Machine-learning estimates, not calculations

SiGe, ordered as zinc blende (the real alloy is random), interstitial Cr beside Zr on the Ge site / estimated HSE06 / energy lowering upon pairing, Zr_Ge(0) + Cr_i(+1) → Zr_Ge–Cr_i(+1): 0.45 eV
zinc-blende GaP, complex of one O atom in an interstitial position and the Fe_i defect at nearest-neighbour separation / ML-estimated HSE06 / stabilization energy of the pair in Fe_i(+1) + O_i(0) → Fe_i–O_i(+1): 0.34 eV